Machine-learning estimates for materials that may not exist (not simulated directly).

Compound & Method & Remark & Result \\
\hline
Ca(111)/BaO-terminated BaZrO$_3$(001) & ML-r²SCAN+rVV10 & this method failed a lab check & interface separation energy 0.8 J m⁻² \\
Pt$_3$Sn–Si(100) interface & ML-DFT (r2SCAN) & - & interfacial energy -1.1 J m⁻² \\